According to ML-r2SCAN meta-GGA, non-crystalline Si₀.₇₄Al₀.₂Y₀.₀₆O₁.₈₇ (remark: a learned potential made the glass) has an energy of formation per atom of -2.99 eV/atom.

At the ML-r2SCAN meta-GGA level, non-crystalline Si₀.₆₈Sc₀.₂₅Ti₀.₀₇O₁.₈₇₅ (remark: a learned potential made the glass) shows an energy of formation per atom of -3.09 eV/atom.

At the ML-r2SCAN meta-GGA level, non-crystalline Si₀.₅₁Al₀.₄Y₀.₀₉O₁.₇₅₅ (remark: a learned potential made the glass) shows an energy of formation per atom of -3.07 eV/atom.

At the ML-r2SCAN+D3 level, non-crystalline Ge₀.₃₅Te₀.₁₁S₀.₅₄ (remark: a learned potential made the glass) shows an energy of formation per atom of -0.21 eV/atom.